Estimates, from a fitted model

Table. ML-estimated lattice contribution to the thermal conductivity [W m⁻¹ K⁻¹].
As2S2.7Se0.3: 1.7
Mg3Sb1.5Bi0.49Te0.0085S0.0015: 0.79
RbAlSnS4: 1.5
La4Yb3Zn6Sb8: 1.7
Pb0.7Sn0.3S: 0.78
Mn3Si0.12P0.88: 5.5
LuAuZn: 3.3
HfZn2Sb2: 2.2
CuIn0.21Al0.79Te2: 4.1
Rb2Pd3S4: 2.4
CuIn0.35Al0.65Te2: 4.0
BaGd1.9Ga0.1Se4: 1.3
Sr4Ta21S25: 4.6
Nb0.18Ti0.82Se2 (P-3m1, trigonal): 2.5
CuAl0.3P0.7Te2: 1.7
ZnCuAs: 1.8